ML estimates for possibly hypothetical materials (not first-principles results):

[ML-r2SCAN+rVV10] tetragonal TiCs14SCl8(101) [P4/nmm]: work function φ = 1.78 eV
[ML-r2SCAN] trigonal Nb2HfC3(10-12) [P-3m1]: work function φ = 3.50 eV